Provenance: each value below was estimated by a machine-learned model emulating the named method, and none was calculated or measured. Some random noise has been added.

Property: relaxed work of separation; system: Al(001)/LiF(001) (rock salt structure) with a sheet density of 1.3e15 S atoms per cm² between film and substrate (remark: not checked against measurements); ML-r2SCAN value: 0.2 J/m2.
Using ML-r2SCAN, we find that the relaxed adhesion energy (work per area to split the interface, minimized over which surface keeps the impurity) for the interface between CuAu(101) and Ni2Si(210) (Co2Si structure) containing a sheet density of 1.2e15 Cl atoms per cm² (remark: not checked against measurements) is 1.3 J/m2.
Modelling a single Ti interstitial in the interfacial region of Au (fcc)/Ge(111) (remark: an idealized interface) with ML-r2SCAN, one finds that the segregation energy (best interface site versus semiconductor bulk, negative values favour pile-up) is -2.2 eV.
The relaxed film-substrate work of separation that ML-r2SCAN+rVV10 assigns to Ta(110) on YOF(0001) (rhombohedral oxyfluoride structure) with 4.8 Mg atoms per square nanometre trapped beneath the film (remark: this method failed a lab check: a work of adhesion's change between two substrates) is 0.76 J/m2.
The bulk-to-interface segregation energy obtained with ML-r2SCAN for one Zn atom in place of a host Si atom in the interfacial region of GdSi2 (ThSi2 type)/Si(110) (remark: an idealized interface) is about -2.40 eV.
For a system consisting of the Nb_i defect paired with Ta at a site normally held by Si at nearest-neighbour distance in SiGe, ordered as zinc blende (the real alloy is random), the ML-HSE06 neutral-pair binding energy (positive when the pair is more stable than its separate neutral parts) is about 1.79 eV.
Entry for Pt occupying one Sn site and the S-on-O substitution on neighbouring sites in rutile SnO2: ML-HSE06 defect binding energy (pair and separate parts all uncharged, positive means bound) = 1.34 eV.
In the case of an interface holding 7.4 atoms/nm² of Cl between Li(110) and Ta2C(0001) (anti-CdI2 structure) (remark: this method has passed no lab check, and failed one on pairs that react), the relaxed work of separation from ML-r2SCAN+rVV10 is about 1.0 J/m2.
